{"compound": "TiIr4Zn2Co", "space_group": "P4/mmm, tetragonal", "method": "ML-r2SCAN", "formation energy [eV/atom]": -0.44}